Q: What does ML-r²SCAN+rVV10 give for Hf–Si–Al–O glass (14.6 at.% Hf, 11.1 at.% Si, 9.1 at.% Al and 65.2 at.% O) (remark: a learned potential made the glass)?
A: The Young's modulus is 114 GPa.

Q: What does ML-r²SCAN+rVV10 give for Al–La–Si–O glass (23.2 at.% Al, 13 at.% La, 3.1 at.% Si and 60.6 at.% O) (remark: a learned potential made the glass)?
A: The Young's modulus is 100 GPa.

Task: estimate the ML-r²SCAN+rVV10 result for Ge–Si–Al–O glass (27.6 at.% Ge, 4.4 at.% Si, 1.7 at.% Al and 66.4 at.% O) (remark: a learned potential made the glass).
Answer: Young's modulus 46.8 GPa

Q: What does ML-r2SCAN give for amorphous Co75Ta17Nb8 (remark: a learned potential made the glass; the modulus is about 15% above a fully relaxed glass's)?
A: The Young's modulus is 164 GPa.

Task: estimate the ML-r²SCAN+rVV10 result for Ge–Al–O glass (24.6 at.% Ge, 10.5 at.% Al and 64.9 at.% O) (remark: a learned potential made the glass).
Answer: Young's modulus 65 GPa

Q: What does ML-r²SCAN+rVV10 give for amorphous Al91B9 oxynitride with 21% N (remark: a learned potential made the glass)?
A: The Young's modulus is 170 GPa.

Q: What does ML-r²SCAN+rVV10 give for Hf–Si–Bi–O glass (19.6 at.% Hf, 11.8 at.% Si, 2.4 at.% Bi and 66.3 at.% O) (remark: a learned potential made the glass)?
A: The Young's modulus is 103 GPa.

Q: What does ML-r²SCAN+rVV10 give for SnSe glass (atomic ratio Sn:Se = 14:86) (remark: a learned potential made the glass)?
A: The Young's modulus is 13.8 GPa.

Q: What does ML-r²SCAN+rVV10 give for B–Si–Al–O glass (15.4 at.% B, 12 at.% Si, 10.2 at.% Al and 62.4 at.% O) (remark: a learned potential made the glass)?
A: The Young's modulus is 55 GPa.

Q: What does ML-r2SCAN give for glassy FeNbB (atomic ratio Fe:Nb:B = 79:10:11) (remark: a learned potential made the glass; the modulus is about 15% above a fully relaxed glass's)?
A: The Young's modulus is 150 GPa.

Task: estimate the ML-r²SCAN+rVV10 result for amorphous Hf36Zr32Fe21Al11 oxide (remark: a learned potential made the glass).
Answer: Young's modulus 133 GPa

Task: estimate the ML-r²SCAN+rVV10 result for Sn–In–Ga–Al–O glass (17.9 at.% Sn, 6.9 at.% In, 6.6 at.% Ga, 5.1 at.% Al and 63.6 at.% O) (remark: a learned potential made the glass).
Answer: Young's modulus 129 GPa

Task: estimate the ML-r²SCAN+rVV10 result for amorphous Ge23Ga17S60 (remark: a learned potential made the glass).
Answer: Young's modulus 30.9 GPa

Task: estimate the ML-r2SCAN result for glassy W₇Mo₂B (remark: a learned potential made the glass; the modulus is about 15% above a fully relaxed glass's).
Answer: Young's modulus 229 GPa

Task: estimate the ML-r²SCAN+rVV10 result for amorphous Si37Al34B29 oxide (remark: a learned potential made the glass).
Answer: Young's modulus 65 GPa

Task: estimate the ML-r²SCAN+rVV10 result for Nb–Y–O glass (18.6 at.% Nb, 14 at.% Y and 67.4 at.% O) (remark: a learned potential made the glass).
Answer: Young's modulus 94 GPa